Crystal	Space group	Method	Refractive index at 589 nm
Ca1 O6 Pb2 Sr1	P2/m, #10	ML-r2SCAN shifted to the HSE06 gap	2.38
H6 I3 N1 P1 Pb1	Pm, #6	ML-r2SCAN shifted to the HSE06 gap+SOC	2.68
Fr2AuBr7	Pm	ML-r2SCAN+rVV10 shifted to the HSE06 gap	2.63
F4 Mg1 Yb1	P21/c, #14	ML-r2SCAN shifted to the HSE06 gap	1.55
Pb1 Sb2 Te4	R-3m, #166	ML-r2SCAN+rVV10 shifted to the HSE06 gap	5.70
Cs4 Ge2 Nd3 O24 Pr1 Si6	I41/acd, #142	ML-r2SCAN shifted to the HSE06 gap	1.74
Ce1 La1 O2 S1	P3m1, #156	ML-r2SCAN shifted to the HSE06 gap	2.19
C4H14Cl2B2	P21/c	ML-r2SCAN+rVV10 shifted to the HSE06 gap	1.60
Co1 F6 Ge1 Ni1	P312, #149	ML-r2SCAN+U shifted to the HSE06 gap	1.66
Ca1 O7 Te5	C222, #21	ML-r2SCAN shifted to the HSE06 gap	2.51
SrNiAs2O7	P21/c	ML-r2SCAN shifted to the HSE06 gap	1.78
C22H36N4O8	P-1, #2	ML-r2SCAN+rVV10 shifted to the HSE06 gap	1.65
Lu8 Mn1 O16 Zn3	P-4m2, #115	ML-r2SCAN+U shifted to the HSE06 gap	1.97
Fe1 Nb3 O24 P6	R3, #146	ML-r2SCAN+U shifted to the HSE06 gap	1.83
NaCdF3	Pm-3m	ML-r2SCAN shifted to the HSE06 gap	1.46
Ca3 Ni7 O24 Sr3	P-31c, #163	ML-r2SCAN+U shifted to the HSE06 gap	2.53
Na1 Nb1 Se3	C2, #5	ML-r2SCAN shifted to the HSE06 gap	3.55
C2 Na1 Nd1 O6	Pmc21, #26	ML-r2SCAN+rVV10 shifted to the HSE06 gap	1.71
As1 F1 O4 Rb1 Sc1	Pna21, #33	ML-r2SCAN shifted to the HSE06 gap	1.66
MgAu2O4	I41/a	ML-r2SCAN shifted to the HSE06 gap	2.63
Bi1 K1 O5 V1	Pna21, #33	ML-r2SCAN+U shifted to the HSE06 gap	2.20
Na3 O3 P1 Se1	R3c, #161	ML-r2SCAN shifted to the HSE06 gap	1.75
Be3MnTe4	P-43m	ML-r2SCAN+rVV10 shifted to the HSE06 gap	2.80
Nb2 O7 Sn2	I-42d, #122	ML-r2SCAN shifted to the HSE06 gap+SOC	2.75
Cl2 H10 Hf12 N6 O8	P-1, #2	ML-r2SCAN+rVV10 shifted to the HSE06 gap	2.50
Lu3 O20 Ta3 Zn6 Zr1	P21, #4	ML-r2SCAN shifted to the HSE06 gap	2.07
Ag2MgSn2Cl8	C2/m	ML-r2SCAN+rVV10 shifted to the HSE06 gap	2.09
C14H14AgN2O4	P-1	ML-r2SCAN+rVV10 shifted to the HSE06 gap	1.85
Cu1 Er1 O6 Y2	P1, #1	ML-r2SCAN shifted to the HSE06 gap	2.47
B1 H1 O9 Rh1 Si3 Tm1	R3, #146	ML-r2SCAN+rVV10 shifted to the HSE06 gap	1.81
K7 Si3 Te3 Yb1	R3, #146	ML-r2SCAN shifted to the HSE06 gap	2.62
K3PaO4	Cmmm	ML-r2SCAN shifted to the HSE06 gap	1.77